According to an ML model of a learned potential, amorphous Sb12Ga13Te12Se63 has a mass density of 4.92 g cm⁻³.
At the ML model of a learned potential level, As₁₉Ge₃₀S₃₄Se₄Si₁₃ glass shows a mass density of 3.39 g cm⁻³.
According to an ML model of a learned potential, As₉Ge₂₆Te₆₅ glass has a mass density of 5.27 g cm⁻³.
At the ML model of a learned potential level, Ti₀.₄Si₀.₃₂Y₀.₂₈O₁.₈₆ glass shows a mass density of 3.93 g cm⁻³.